## 1L-TiS3 supported on Al(100)
ML-r2SCAN+rVV10 results
unrelaxed work of separation: 2.4 J/m²

## 1L-GaS supported on Pd(110)
ML-r2SCAN+rVV10 results
unrelaxed work of separation: 1.3 J/m²

## 1L-arsenene supported on TiSe2
ML-r2SCAN+rVV10 results
unrelaxed work of separation: 0.3 J/m²

## 1L-Bi2Te3 supported on Mg(10-10)
ML-r2SCAN+rVV10 results
unrelaxed work of separation: 0.8 J/m²

## 1L-BiOI supported on Ni(100)
ML-r2SCAN+rVV10 results
unrelaxed work of separation: 0.9 J/m²

## 1L-BiOI supported on Os(0001)
ML-r2SCAN+rVV10 results
unrelaxed work of separation: 0.7 J/m²

## monolayer PtSe2 on Ni(100)
ML-r2SCAN+rVV10 results
unrelaxed work of separation: 1.8 J/m²

## 1L-h-BN supported on Ta(111)
ML-r2SCAN+rVV10 results
unrelaxed work of separation: 0.5 J/m²

## 1L-α-In2Se3 (tetrahedral In down) supported on Zn(0001)
ML-r2SCAN+rVV10 results
unrelaxed work of separation: 0.3 J/m²

## monolayer BiOBr on Ru(11-20)
ML-r2SCAN+rVV10 results
unrelaxed work of separation: 0.8 J/m²

## 1L-HfSe2 supported on Ti2CCl2
ML-r2SCAN+rVV10 results
unrelaxed work of separation: 0.2 J/m²

## 1L-MoS2 supported on ZrSiS
ML-r2SCAN+rVV10 results
unrelaxed work of separation: 0.3 J/m²

## 1L-GaSe supported on Sn(101)
ML-r2SCAN+rVV10 results
unrelaxed work of separation: 0.3 J/m²

## monolayer GaSe on Au(100)
ML-r2SCAN+rVV10 results
unrelaxed work of separation: 0.6 J/m²

## 1L-SnO supported on In(001)
ML-r2SCAN+rVV10 results
unrelaxed work of separation: 0.3 J/m²

## 1L-GaTe supported on NiSi2(110)
ML-r2SCAN+rVV10 results
unrelaxed work of separation: 0.3 J/m²

## 1L-SnSe supported on Ir(111)
ML-r2SCAN+rVV10 results
unrelaxed work of separation: 1.8 J/m²

## 1L-SnS supported on Ir(111)
ML-r2SCAN+rVV10 results
unrelaxed work of separation: 1.9 J/m²

## 1L-PtSe2 supported on HfSiS
ML-r2SCAN+rVV10 results
unrelaxed work of separation: 0.3 J/m²

## 1L-BiOI supported on VTe2
ML-r2SCAN+rVV10 results
unrelaxed work of separation: 0.2 J/m²

## 1L-TiS3 supported on Ir(100)
ML-r2SCAN+rVV10 results
unrelaxed work of separation: 3.1 J/m²

## 1L-MoS2 supported on Zn(0001)
ML-r2SCAN+rVV10 results
unrelaxed work of separation: 0.5 J/m²

## 1L-SnSe supported on Pt(111)
ML-r2SCAN+rVV10 results
unrelaxed work of separation: 1.9 J/m²

## 1L-MoTe2 supported on PdTe2
ML-r2SCAN+rVV10 results
unrelaxed work of separation: 0.3 J/m²